Estimates from a network trained on simulations for known or invented materials (not calculations)

Task: estimate the ML-HSE06 with spin-orbit coupling result for Zr2NiSb5S (Amm2).
Answer: predicted band gap 0.00 eV

Task: estimate the ML-r2SCAN result for NaLa2N2 (P-3m1, #164).
Answer: energy of formation -1.12 eV/atom

Task: estimate the ML-HSE06 result for amorphous Ga13Sb4Te41Se42 (at.%) (remark: a learned potential made the glass).
Answer: predicted gap without tail states 1.40 eV

Q: What does ML-HSE06 with spin–orbit coupling give for the In0.25Al0.125Ga0.625As/Al0.375Ga0.625As0.3125Sb0.6875 interface grown on AlAs(001) (remark: this method failed a lab check)?
A: The hole barrier from the first layer into the second is -0.67 eV.

Q: What does ML-r2SCAN give for BAs (001) covered by PtSn?
A: The interface energy is 0.77 J/m².

Q: What does ML-r²SCAN+rVV10 give for the CuZnGaSe3 (201) surface (C222_1, #20)?
A: The ionization energy is 5.30 eV.

Task: estimate the ML model of the study of adsorption in HSE06 (starting from r²SCAN+rVV10's structures) result for the Cs3TlU2Se6 (152) surface (C2/m, #12).
Answer: adsorption energy of CO by HSE06 -0.34 eV

Q: What does ML-r²SCAN+rVV10 with HSE06 band edges give for P63/mmc Mg(0001) on Pna21 MgGeN2(120) (remark: this method failed a lab check)?
A: The electron barrier is 1.81 eV.

Task: estimate the ML-r²SCAN with HSE06 band edges result for Si_{Ga} in Mg2Ga2O5 (Ima2, #46) (remark: further charges may be stable).
Answer: transition level above valence band (+1/0) 4.08 eV

Task: estimate the ML-r²SCAN+rVV10 result for CaBiBS4 (C2/m).
Answer: energy of formation -1.02 eV/atom

Q: What does ML-r2SCAN give for GdIn3O6 (Pca2_1, #29) (remark: without LO-TO splitting)?
A: The top optical phonon is 634 cm-1.

Q: What does ML-r2SCAN give for the In_Si + Si_In antisite pair in YIn4Si2N5 (P4mm, #99) (charge: 0)?
A: The energy to exchange two nearby atoms is 2.61 eV.

Task: estimate the ML-r²SCAN+rVV10 with HSE06 band edges result for 1L-WSi2N4 contacted by Pd (111) (remark: this method failed a lab check).
Answer: electron barrier 1.34 eV

Task: estimate the ML-r²SCAN+rVV10 result for Sn3SSe2 (P2_1/c, #14).
Answer: energy of formation -0.46 eV/atom

Q: What does ML-r2SCAN give for amorphous Al0.51Ba0.23Sr0.19Ca0.07O0.78N0.32 (remark: a learned potential made the glass)?
A: The static dielectric constant is 13.0.

Task: estimate the ML-r2SCAN result for Rb2CaCl4 (Pbam).
Answer: energy of formation -2.50 eV/atom